Surrogate-model predictions

NbRh3 (100) [Pm-3m] on top of BaMoO4 (001) [I4_1/a] by ML-r2SCAN+rVV10 (remark: this method failed a lab check: work of separation) -> work of separation (WoS) 1.8 J/m2
Pm-3m LuPd(110) on P-3m1 Rb2PtC2(11-20) by ML-r2SCAN+rVV10 (remark: this method failed a lab check: work of separation) -> work of separation (WoS) 1.16 J/m2
Fm-3m Rh(100) on F-43m GaP(110) by ML-r2SCAN+rVV10 (remark: this method failed a lab check: work of separation) -> work of separation (WoS) 3.7 J/m2
Pt2Si (112) [I4/mmm] on top of InN (11-20) [P6_3mc] by ML-r2SCAN+rVV10 (remark: this method failed a lab check: work of separation) -> work of separation (WoS) 2.07 J/m2
WSe2 (0001) [P6_3/mmc] on top of Fe2O3 (0001) [R-3c] by ML-r2SCAN+rVV10 -> work of separation (WoS) 0.55 J/m2
TaSb2 (001) [C2/m] on top of Y2C (0001) [R-3m] by ML-r2SCAN+rVV10 -> work of separation (WoS) 2.26 J/m2
TiIr3 (110) [Pm-3m] on top of MgAl2O4 (110) [Fd-3m] by ML-r2SCAN+rVV10 (remark: this method failed a lab check: work of separation) -> work of separation (WoS) 2.15 J/m2
RuAl (110) on a SiO2 (100) (rutile type) substrate by ML-r2SCAN+rVV10 (remark: this method failed a lab check: a work of adhesion's change between two substrates) -> interfacial cleavage energy 0.5 J/m2
TiRu (100) [Pm-3m] on top of AlP (100) [F-43m] by ML-r2SCAN+rVV10 (remark: this method failed a lab check: work of separation) -> work of separation (WoS) 3.36 J/m2
Pt (001) on a FeB-structured TiSi (110) substrate by ML-r2SCAN+rVV10 (remark: this method has passed no lab check, and failed one on pairs that react) -> interfacial cleavage energy 4.73 J/m2
TaB (010) [Cmcm] on top of Ru2Si (010) [Pnma] by ML-r2SCAN+rVV10 -> work of separation (WoS) 5.55 J/m2
TiAl3 (001) [I4/mmm] on top of ScNi2 (100) [Fd-3m] by ML-r2SCAN+rVV10 -> work of separation (WoS) 3.68 J/m2
P-3m1 Er2O2Se(0001) on P63/mmc WS2(0001) by ML-r2SCAN+rVV10 -> work of separation (WoS) 0.38 J/m2
NiAl(110) on Ca-ended CaSnO3(010) (orthorhombic perovskite structure) by ML-r2SCAN+rVV10 (remark: this method failed a lab check: a work of adhesion's change between two substrates) -> interfacial cleavage energy 1.1 J/m2
Pm-3m Ba3SnO(111) on Cmce Ga(100) by ML-r2SCAN+rVV10 -> work of separation (WoS) 1.7 J/m2
Er (10-11) [P6_3/mmc] on top of KYS2 (0001) [R-3m] by ML-r2SCAN+rVV10 (remark: this method failed a lab check: work of separation) -> work of separation (WoS) 0.61 J/m2
ZnAl2O4 (110) [Fd-3m] on top of MgGeAs2 (110) [I-42d] by ML-r2SCAN+rVV10 -> work of separation (WoS) 1.21 J/m2
TcP3 (100) [Pnma] on top of LiCl (100) [Fm-3m] by ML-r2SCAN+rVV10 -> work of separation (WoS) 0.23 J/m2
TaB2 (10-12) [P6/mmm] on top of NbP (101) [I4_1md] by ML-r2SCAN+rVV10 -> work of separation (WoS) 3.2 J/m2
Cmce Ga(111) on P4/mmm CuAu(001) by ML-r2SCAN+rVV10 -> work of separation (WoS) 2.74 J/m2
Pd (110) [Fm-3m] on top of Rh (110) [Fm-3m] by ML-r2SCAN+rVV10 -> work of separation (WoS) 5.27 J/m2
SrTiO3 (110) [Pm-3m] on top of ErAuSn (110) [F-43m] by ML-r2SCAN+rVV10 -> work of separation (WoS) 1.67 J/m2
IrSi (011) [Pnma] on top of Sn (101) [I4_1/amd] by ML-r2SCAN+rVV10 -> work of separation (WoS) 1.89 J/m2
MoP (0001) [P-6m2] on top of Si (100) [Fd-3m] by ML-r2SCAN+rVV10 (remark: this method failed a lab check: work of separation) -> work of separation (WoS) 4.31 J/m2
MoB (001) [I4_1/amd] on top of CoB (001) [Pnma] by ML-r2SCAN+rVV10 -> work of separation (WoS) 4.78 J/m2
V (110) on a FeB-structured TiSi (110) substrate by ML-r2SCAN+rVV10 (remark: this method has passed no lab check, and failed one on pairs that react) -> interfacial cleavage energy 4.12 J/m2
Mg (0001) on an O-ended delafossite-structured PtCoO2 (0001) substrate by ML-r2SCAN+rVV10 (remark: this method has passed no lab check, and failed one on pairs that react) -> interfacial cleavage energy 4.54 J/m2
YOF (01-12) [R-3m] on top of KLaO2 (0001) [R-3m] by ML-r2SCAN+rVV10 -> work of separation (WoS) 0.39 J/m2
Ir3Si (001) [I4/mcm] on top of AlGa3N4 (010) [Cm] [wurtzite (11-20)] by ML-r2SCAN+rVV10 (remark: this method failed a lab check: work of separation) -> work of separation (WoS) 3.15 J/m2
CuAl2 (110) [I4/mcm] on top of ZnPdF6 (0001) [R-3] by ML-r2SCAN+rVV10 (remark: this method failed a lab check: work of separation) -> work of separation (WoS) 7.18 J/m2
ZrTe5 (010) [Cmcm] on top of Mo (110) [Im-3m] by ML-r2SCAN+rVV10 -> work of separation (WoS) 1.84 J/m2
Ag (111) on a Co-ended FeSi-structured CoSi (111) substrate by ML-r2SCAN+rVV10 (remark: this method has passed no lab check, and failed one on pairs that react) -> interfacial cleavage energy 2.14 J/m2